Values estimated by a neural network for known or invented materials (not simulated directly).

[ML-r2SCAN] amorphous SiO2/HfO2 with an oxide layer of 50% Tm and 50% Gd (remark: a learned potential made the glass; this method failed a lab check; the HfO2 is largely crystalline): ΔVt = -0.346 V